Surrogate-model predictions

CaZnF4(001) with an AgTcO4(001) overlayer
functional: ML-estimated r2SCAN+rVV10
work of separation: 0.79 J/m²

P6/mmm NbB2(11-20) on R-3 MnTiO3(01-12)
functional: ML-estimated r2SCAN+rVV10
remark: this method failed a lab check: work of separation
work of separation: 1.88 J/m²